(001)-oriented Lu3O7Ta surface (#62) | ML-r2SCAN+rVV10 | γ_surf: 1.5 J m-2
KO2Tm (#166) | ML-DFT-r2SCAN | heat of formation: -3.1 eV per atom
CaNdAlO4 (Cmcm), (010) surface | ML-r2SCAN+rVV10 (remark: 4f levels left out) | IP: 4.9 eV
N2O5Ta6 (#139) | ML-DFT-HSE06 | estimated E_gap: 0.0 eV
Cu3Ga2O6Zr (#63) | ML-r2SCAN+U | estimated E_gap: 0.0 eV
NaAlSiO4 (P63) | ML-DFT-r2SCAN | shear modulus: 40 GPa
CdH2IN (#51) | ML-r2SCAN+rVV10 | electron effective mass: 0.3 mₑ
Y2ZnTe4 (C2/m), at 300 K | ML-r2SCAN+rVV10 | isotopically pure lattice thermal conductivity: 1.3 W/(m·K)
SiSeS (Cmmm), N on S's site, in the growth that favours it most | ML-r2SCAN+rVV10 with HSE06 band edges (remark: further charges may be stable) | formation energy (E_F = E_g/2): 2.1 eV
In0.0625Ga0.9375As0.8125Sb0.1875/In0.25Al0.6875Ga0.0625As on InP(001) | ML-HSE06+SOC (remark: this method failed a lab check) | valence band step from In0.25Al0.6875Ga0.0625As to In0.0625Ga0.9375As0.8125Sb0.1875: 0.6 eV
bilayer ZrTe3 | ML-r2SCAN+rVV10 (remark: this method failed a lab check) | interlayer separation energy: 0.38 J m-2
dimagnesium silicate (Mg2SiO4) (#164), palladium at the silicon position (Pd_{Si}) | ML-DFT-HSE06 (remark: further charges may be stable) | E(0/−1) - E_VBM: 3.2 eV
amorphous Ga54Ti39In7 oxide | ML-DFT-r2SCAN (remark: a learned potential made the glass) | static relative permittivity: 17
amorphous SiO2 covered by IrBe | ML-DFT-r2SCAN (remark: a learned potential made the glass; this method failed a lab check) | effective work function (EWF): 4.3 eV
(10-10)-oriented Al3CaIr5Zr3 surface (#143) | ML-DFT-r2SCAN | work function: 3.5 eV
Ti0.49Zr0.33Hf0.13Y0.05O1.97 glass | ML-r2SCAN with HSE06's shift (remark: a learned potential made the glass; this method failed a lab check) | estimated E_Tauc: 4.2 eV
(21-30)-oriented In3Ni2RhY3 surface (#189) | ML-DFT-r2SCAN | work function: 3.6 eV
ordered K0.5Li0.5F (#15) | ML-DFT-HSE06 | optical permittivity ε_opt: 1.9
CsSc3Ru2Sn (P4/nmm) | ML-DFT (LDA) | estimated E_gap: 0.0 eV
F6NaRb2Rh (#225) | ML-DFT-r2SCAN | shear modulus: 27 GPa
Co2Li6Sc (#123) | ML-DFT-r2SCAN | Drude plasma frequency: 3.6 eV
film of amorphous Ga0.8Hf0.2O1.6 on 1L WSe2 | ML-r2SCAN with hybrid band edges (remark: a learned potential made the glass; this method failed a lab check) | conduction band offset (Ga0.8Hf0.2O1.6 minus WSe2): -0.1 eV
interface between CuAl and diamond(100) | ML-r2SCAN with HSE06 band edges (remark: this method failed a lab check) | Φ_Bn: 4.6 eV
Se4Te3 (#176) | ML-DFT-r2SCAN | bulk modulus: 15 GPa
(112)-oriented Ca2SnTe4 surface (#62) | ML-DFT-r2SCAN | IP: 5.3 eV
monolayer SnSe on Mg(10-10) | ML-r2SCAN+rVV10 with HSE06 band edges (remark: this method failed a lab check) | Φ_Bn: 0.4 eV
Pt3Ga on InP(001) | ML-DFT-r2SCAN | interfacial energy σ: 0.2 J m-2
S0.57Ge0.22Si0.15Te0.06 glass | ML-r2SCAN+rVV10 (remark: a learned potential made the glass) | ΔE_form: -0.4 eV per atom
Al0.0625Ga0.9375As0.75P0.25/GaAs on GaAs0.5P0.5(001) | ML-HSE06+SOC (remark: this method failed a lab check) | valence band step from GaAs to Al0.0625Ga0.9375As0.75P0.25: -0.2 eV
sodium lanthanum disulfide (NaLaS2) (#141), (100) surface, from the bulk band edges | ML-DFT-HSE06 | IP: 5.6 eV
Te0.66Sb0.21Se0.13 glass | ML-r2SCAN+rVV10 (remark: a learned potential made the glass) | gravimetric density: 5.7 g/cm3
CrSi2(10-10) (P6222) covered by Ag3Sn(001) (Pmmn) | ML-r2SCAN+rVV10 with HSE06 band edges (remark: this method failed a lab check) | Φ_Bn: 1.1 eV